A fitted model's guesses (not first-principles results)

1. Mg₁₄ZrP (space group P-6m2, hexagonal): ML-r2SCAN meta-GGA estimated electronic band gap 0.00 eV